crystal	symmetry	functional	ratio of absorption cross-section to particle volume for a small sphere suspended in water at wavelengths of 700 to 1350 nm [μm²/μm³]
HgIrTa4	P4/mcc	ML-r²SCAN	4.16
AgCu4Ni	C2/m	ML-r²SCAN	4.16